Approximate values from a learned model for possibly hypothetical materials (not first-principles results)

Li4B4C4H (Cm) by ML-r2SCAN -> estimated band gap 0.06 eV
B9Co8Dy2Re2 (P4_2/nmc) by ML-r2SCAN -> bulk modulus 247 GPa
amorphous As54Al37Sr9 oxynitride with 31% N by an ML model of a learned potential -> density 3.85 g/cm³
MnZnO2 (Pna21), (100) surface, from the bulk band edges by ML-r2SCAN -> ionization potential 5.02 eV
aluminum antimonide/GaSb0.875As0.125 heterojunction, coherently strained to (001)-oriented InP by ML-HSE06+SOC (remark: this method failed a lab check) -> electron barrier from the first layer into the second -0.05 eV
SrHfO3/KTaO3 on BaSn0.5Ti0.5O3(001) by an ML model of a dielectric-dependent hybrid+SOC (remark: this method failed a lab check) -> hole barrier from the first layer into the second -0.35 eV
tetragonal zirconium dihydride (101)/tetragonal magnesium silicon arsenide (110) interface by ML-r2SCAN+rVV10 (remark: this method failed a lab check) -> work of separation 1.36 J/m²
Sr3SnS4 (R3m), (11-20) surface, from the bulk band edges by ML-HSE06 -> ionization potential 3.89 eV
(11-20)-oriented HgK3Pt8 surface (R3m) by ML-r2SCAN -> work function 3.67 eV
AgSnSe2 (I212121) by ML-r2SCAN+rVV10 -> energy of formation -0.25 eV per atom
ScAl13As14 (R3) by ML-r2SCAN+rVV10 -> hole mass 0.86 m_e
CaCd2O4 (P3) by ML-r2SCAN+rVV10 -> mean lattice thermal conductivity with one isotope of each element at 300 K by the Boltzmann equation in r2SCAN 2.96 W/(m K)